According to ML-r2SCAN meta-GGA, Ba9Ni3B10C11N17 (space group #176) has a cohesive energy (E_coh) of 6.12 eV atom⁻¹. According to ML-r2SCAN meta-GGA, Zn4Si3Ni (space group P2/c) has a cohesive energy (E_coh) of 3.03 eV atom⁻¹. According to ML-r2SCAN meta-GGA, Y5Sc3Zn4Pd4Au2 (space group #123) has a cohesive energy (E_coh) of 4.13 eV atom⁻¹. According to ML-r2SCAN meta-GGA, Ca2ScPd7Ge3 (space group I-4m2) has a cohesive energy (E_coh) of 4.48 eV atom⁻¹. At the ML-r2SCAN meta-GGA level, Y5InSiSe3 (space group #8) shows a cohesive energy (E_coh) of 5.09 eV atom⁻¹. According to ML-r2SCAN meta-GGA, La2Co2Ir (space group C2/c) has a cohesive energy (E_coh) of 5.15 eV atom⁻¹. At the ML-r2SCAN meta-GGA level, La4Pd3In (space group #166) shows a cohesive energy (E_coh) of 4.53 eV atom⁻¹. At the ML-r2SCAN meta-GGA level, Mg6In5Zn (space group #71) shows a cohesive energy (E_coh) of 2.07 eV atom⁻¹. According to ML-r2SCAN+rVV10, N24H30S2Te4 (space group #2) has a cohesive energy (E_coh) of 3.50 eV atom⁻¹. According to ML-r2SCAN meta-GGA, Sc2Mn2Fe10MoAu9 (space group #187) has a cohesive energy (E_coh) of 4.15 eV atom⁻¹. At the ML-r2SCAN meta-GGA level, Ca2ZnTiTe5 (space group #36) shows a cohesive energy (E_coh) of 3.54 eV atom⁻¹. According to ML-r2SCAN meta-GGA, La7GaSe4O8 (space group #62) has a cohesive energy (E_coh) of 6.33 eV atom⁻¹. According to ML-r2SCAN meta-GGA, MgRhGaAl4 (space group #123) has a cohesive energy (E_coh) of 3.85 eV atom⁻¹. According to ML-r2SCAN meta-GGA, Ba2Sn3IrO12 (space group #160) has a cohesive energy (E_coh) of 4.80 eV atom⁻¹. At the ML-r2SCAN+rVV10 level, Ba8P5F (space group P1) shows a cohesive energy (E_coh) of 4.16 eV atom⁻¹. According to ML-r2SCAN meta-GGA, PrMn2Ge2 (space group I4/mmm) has a cohesive energy (E_coh) of 4.24 eV atom⁻¹.